Values estimated by a neural network for possibly hypothetical materials.

amorphous Si$_{0.77}$Ti$_{0.23}$O$_{2}$ by ML-HSE06 hybrid DFT (remark: a learned potential made the glass) → estimated energy gap including band tails 5.03 eV
amorphous Al$_{0.38}$Y$_{0.37}$Si$_{0.18}$Sr$_{0.07}$O$_{1.555}$ by ML-r2SCAN meta-GGA (remark: a learned potential made the glass) → estimated energy gap including band tails 4.36 eV
amorphous Ge$_{0.29}$Si$_{0.18}$Sb$_{0.09}$Te$_{0.21}$S$_{0.23}$ by ML-r2SCAN+D3 (remark: a learned potential made the glass) → estimated electronic band gap ignoring tail states 1.30 eV
amorphous Ge$_{0.31}$Sb$_{0.04}$Se$_{0.65}$ by ML-r2SCAN+D3 (remark: a learned potential made the glass) → estimated electronic band gap ignoring tail states 1.66 eV
amorphous Ge$_{0.59}$Al$_{0.41}$O$_{1.795}$ by ML-r2SCAN meta-GGA (remark: a learned potential made the glass) → estimated energy gap including band tails 3.64 eV
amorphous Al55Si38Y7 oxynitride with 32% N by ML-HSE06 hybrid DFT (remark: a learned potential made the glass) → estimated energy gap including band tails 4.33 eV
a-Y$_{0.54}$Si$_{0.42}$La$_{0.04}$O$_x$N$_y$ (N/(N+O) = 0.19) by ML-HSE06 hybrid DFT (remark: a learned potential made the glass) → estimated energy gap including band tails 4.51 eV
amorphous Ge$_{0.17}$As$_{0.05}$Sb$_{0.14}$Se$_{0.64}$ by ML-HSE06 hybrid DFT (remark: a learned potential made the glass) → estimated electronic band gap ignoring tail states 2.23 eV